Machine-learning estimates, not calculations

Within ML-HSE06, the nearest-neighbour pair of Co occupying one C site and the La-on-Si substitution in 4H-SiC is found to have a binding energy in the neutral charge state of 1.82 eV.